For Hg1 Na2 Se2, the room-temperature ML-estimated band gap is 1.47 eV.
Cs0.25K0.75O2 has an ML-estimated band gap of 2.94 eV.